crystal, space group, system, functional, result
triclinic Mn6O11 (manganese oxide), "P-1, no. 2", "neutral oxygen vacancy defect, at the O-rich extreme", ML-r2SCAN+U, defect formation enthalpy ΔH_f 2.19 eV
orthorhombic NaAgAl2Cl8 (sodium silver aluminum chloride), "Amm2, no. 38", -, ML-HSE06 hybrid DFT, predicted band-gap energy 5.19 eV